Estimated by a model fitted to DFT

estimated DFT (r2SCAN) predicts that vanadium migration by the interstitial mechanism in ZrO2 (P21/c) (monoclinic, charge +5) has a migration barrier of 2.01 eV. surrogate r2SCAN gives Fe on the Si site paired with a Si vacancy with charge +1 in 4H-SiC a migration barrier of 4.84 eV. ML-estimated r2SCAN predicts that the Au interstitial carrying total charge +3 in Al2O3 (corundum) has a diffusion barrier of 2.69 eV. surrogate r2SCAN predicts that the +3 state of mobile interstitial Sc in ZnSe (F-43m) (zinc-blende) has a migration energy of 1.34 eV. ML-r2SCAN gives Br in interstitial configuration in the -1 charge state in cubic BN a migration barrier of 2.57 eV. surrogate r2SCAN predicts that the -2 state of O(i) in zinc-blende AlAs has a long-range migration barrier of 2.08 eV. estimated r2SCAN gives Al_Zn with a neighbouring V_Zn [-1] in ZnS (F-43m) (zinc-blende) a hopping barrier for long-range diffusion of 1.62 eV.